Estimated by a model fitted to DFT

compound, theory, remark, result
Al-ended Ti2AlN(0001) with a sodium(110) overlayer, surrogate r2SCAN+rVV10, "this method has passed no lab check, and failed one on pairs that react", ideal work of separation (W_sep) 0.92 J m-2
cubic lanthanum monosulfide (100)/calcium ferrite-type strontium indate (100) junction, surrogate r2SCAN+rVV10, this method failed a lab check: work of separation, separation work 2.23 J m-2